{"formula": "Bi2SSe2", "sg": "Pnma", "case": "(101) facet, from the bulk band edges", "xc": "ML-r²SCAN+rVV10", "ionisation energy [eV]": 5.80}
{"formula": "Cd5S4Se8Zn7", "sg": "P1", "case": "(112) facet, from the bulk band edges", "xc": "ML-HSE06", "ionisation energy [eV]": 6.37}
{"formula": "BaCuLuSe3", "sg": "Cmcm", "case": "(130) facet, from the bulk band edges", "xc": "ML-r²SCAN", "ionisation energy [eV]": 3.98}
{"formula": "CuFSrTe", "sg": "P4/nmm", "case": "(100) facet, from the bulk band edges", "xc": "ML-HSE06", "ionisation energy [eV]": 3.92}
{"formula": "KLi2O2Rb", "sg": "P4/nmm", "case": "(201) facet, from the bulk band edges", "xc": "ML-r²SCAN", "ionisation energy [eV]": 2.47}
{"formula": "NiO4Y2", "sg": "Cmce", "case": "(110) facet, from the bulk band edges", "xc": "ML-HSE06", "ionisation energy [eV]": 4.37}
{"formula": "F6HfIn2", "sg": "P-3m1", "case": "(11-20) facet, from the bulk band edges", "xc": "ML-r²SCAN", "ionisation energy [eV]": 5.06}
{"formula": "Ag3Li3Ni8O16Sb2", "sg": "C2/m", "case": "(100) facet, from the bulk band edges", "xc": "ML-r²SCAN+U", "ionisation energy [eV]": 4.90}
{"formula": "B4H16I4N2O2Pb", "sg": "P21/c", "case": "(010) surface, from the bulk band edges", "xc": "ML-HSE06", "ionisation energy [eV]": 6.21}
{"formula": "Ba2CuO3", "sg": "P-3m1", "case": "(10-11) facet, from the bulk band edges", "xc": "ML-r²SCAN", "ionisation energy [eV]": 2.79}
{"formula": "CrH5Rb2", "sg": "Pnma", "case": "(101) facet, from the bulk band edges", "xc": "ML-r²SCAN+U", "ionisation energy [eV]": 3.87}
{"formula": "BrCdPZn", "sg": "Pna2_1", "case": "(100) facet, from the bulk band edges", "xc": "ML-HSE06", "ionisation energy [eV]": 6.23}
{"formula": "Ga12O8Se16Ti3", "sg": "C2/m", "case": "(001) facet, from the bulk band edges", "xc": "ML-HSE06", "ionisation energy [eV]": 6.71}
{"formula": "Au2O8Sb2V", "sg": "Pnma", "case": "(103) facet, from the bulk band edges", "xc": "ML-HSE06", "ionisation energy [eV]": 6.52}
{"formula": "Hf3TiO8", "sg": "P-1", "case": "(010) surface, from the bulk band edges", "xc": "ML-HSE06", "ionisation energy [eV]": 8.37}
{"formula": "Si2Te3", "sg": "C2/c", "case": "(11-1) facet, from the bulk band edges", "xc": "ML-HSE06", "ionisation energy [eV]": 5.61}